Machine-learning estimates, not calculations

low quartz (SiO2), carbon-phosphorus pair (C_O–P_O) by estimated DFT-HSE06 (remark: shallow levels aren't counted) -> transition level above valence band (+1/0) 3.53 eV
monoclinic HfO2, cadmium-tellurium pair (Cd_Hf–Te_O) by surrogate DFT-HSE06 (remark: shallow levels aren't counted) -> transition level above valence band (+2/0) 1.95 eV